Predictions of a model fitted to DFT for known or invented materials (not calculations)

According to ML-r²SCAN+rVV10, Ba2SnGeN (space group P21/m) has a universal anisotropy index of 0.70.

According to ML-DFT (r2SCAN), Sn₂WO₅ (space group C2/m) has a hole mass (along c) of 1.62 m_e.

According to ML-DFT (r2SCAN), In2Sn6Bi2Au (space group P-1) has a states at Fermi level with spin-orbit coupling of 0.449 per eV per atom.

According to ML-DFT (r2SCAN), Y₃MgAl₈ (space group R3m) has a plasmonic quality −ε1/ε2 at 633 nm of 0.13.